Estimates for ideal, clean interfaces

At the surrogate r2SCAN+rVV10 level, a Cu (111) (Fm-3m)/BaF2 (111) (Fm-3m) stack (remark: this method failed a lab check: work of separation) shows an ideal work of separation (W_sep) of 0.51 J m-2.
At the surrogate r2SCAN+rVV10 level, a PaIr3 (110) (Pm-3m)/Mo3Al2C (110) (P4132) stack shows an ideal work of separation (W_sep) of 5.31 J m-2.